Estimates, from a fitted model

Columns: ML-estimated Debye temperature [K]; ML-estimated polycrystalline bulk modulus [GPa]; ML-estimated thermal conductivity [W/(m K)]; ML-estimated linear thermal expansion coefficient [10⁻⁶ K⁻¹]
Au0.5Pd0.5Te2, 185 52 1.6 12.9
PdInSb, 200 90 24 15.9
SrY2Pd3Pb, 195 73 13 14.6
Zn3Co2Si3O12, 624 184 3.8 7.0
Bi2TePdKr3, 116 28.4 8 25.0
Pt3Bi2, 179 134 13 11.0
Li2MoSe4, 167 14.8 2.3 23.7
Mn3PIr (P2_13), 390 151 6.4 11.9
AlRhDy, 250 109 16 11.4
Na0.6Rb0.4Br, 175 17.0 1.4 40.3
Cu2Zn3, 412 122 100 18.7
Ti0.98Mn0.02B1.97, 1200 251 100 7.0
MoHfBiTiTa, 249 134 12 8.0
BMo3, 547 298 39 6.3
SnNi2ZrSb2, 297 104 9 11.6
BaPS, 245 39.3 1.4 12.0